Rough figures, taken from calculations and perturbed at random

A complex of a F interstitial and a Sc dopant on a Ga site in wurtzite gallium mononitride (P6₃mc) was studied in approximate HSE06 (remark: Sc_Ga–F_i can rearrange into a lower defect; F_i can rearrange into a lower defect), where its complex binding energy (energy cost of separating the pair) for neutral defects equals 0.67 eV.